Compound	Symmetry	Functional	Electron effective mass [mₑ]
C10H10N4OBr	No. 2	ML-r²SCAN+rVV10	6.0